Surrogate-model predictions

Crystal & Theory & Remark & Interfacial work of separation [J m-2] \\
\hline
monoclinic MgWO$_{4}$(010)/cubic SrTe(100) interface & ML-estimated r2SCAN+rVV10 & - & 0.8 \\
orthorhombic Mo$_{2}$C(101)/trigonal HfTe$_{2}$(0001) interface & ML-estimated r2SCAN+rVV10 & - & 1.6 \\
P63/mmc Zr2InN(0001) on P6/mmm YGa2(10-11) & ML-estimated r2SCAN+rVV10 & - & 3 \\
hexagonal TiSe(10$\bar{1}$0)/cubic Ni(111) interface & ML-estimated r2SCAN+rVV10 & - & 2.7 \\
tetragonal VNi$_{3}$(101)/orthorhombic YGe(111) interface & ML-estimated r2SCAN+rVV10 & - & 3.4 \\
cubic ZrN(100)/cubic Cu$_{15}$Si$_{4}$(110) interface & ML-estimated r2SCAN+rVV10 & - & 2.4 \\
hexagonal NbB$_{2}$(0001)/rhombohedral Al$_{2}$O$_{3}$(0001) interface & ML-estimated r2SCAN+rVV10 & this method failed a lab check: work of separation & 1.7 \\
Ce(001)/Si-terminated CoSi(111) (FeSi type) interface & ML-estimated r2SCAN+rVV10 & this method has passed no lab check, and failed one on pairs that react & 3.8 \\
hexagonal V$_{2}$AlC(0001)/orthorhombic Rb$_{2}$PtS$_{2}$(001) interface & ML-estimated r2SCAN+rVV10 & this method failed a lab check: work of separation & 0.6 \\
Na(110)/Ta$_{2}$O$_{5}$(110) (B-type pentoxide type) interface & ML-estimated r2SCAN+rVV10 & this method failed a lab check: a work of adhesion's change between two substrates & 1.3 \\
orthorhombic Co$_{2}$Si(100)/orthorhombic Ca$_{3}$AsN(100) interface & ML-estimated r2SCAN+rVV10 & this method failed a lab check: work of separation & 2.1 \\
Pm-3m PrMg(100) on P-3m1 Ta2C(0001) & ML-estimated r2SCAN+rVV10 & - & 2.8 \\